Estimated by a model fitted to DFT

Compound  System  Method  Result
monoclinic HfO2  complex of Be on the Hf sublattice and one La atom in place of a host Hf atom at nearest-neighbour separation  estimated HSE06  binding energy (positive if they attract) (Fermi level at the conduction band's bottom) 0.28 eV
4H-SiC  complex of the Li interstitial and the Mg-on-Si substitution at nearest-neighbour separation  ML-estimated HSE06  complex binding energy for total charge 0 1.16 eV
alpha-Al2O3  extra Ni atom between lattice sites with one Ga atom in place of a host O atom as its nearest neighbour  surrogate HSE06  charge-neutral pair binding energy 2.14 eV